ML estimates (not calculations):

We ran ML-r2SCAN+rVV10 with HSE06 band edges on ScF3(100) contacted by LiZn(100) (remark: this method failed a lab check) and found that its electron barrier is 1.0 eV.

When AlN(11-20) contacted by Th(111) is calculated with ML-r2SCAN+rVV10 with HSE06 band edges (remark: this method failed a lab check), the electron barrier is 2.5 eV.